Calculated results with some random noise added

Within approximate HSE06, V_O–Y_Zr in ordered Hf₀.₅Zr₀.₅O₂ in Pc (an ordered alloy) is found to have a (−1/−3) charge transition level above the VBM of 5.18 eV.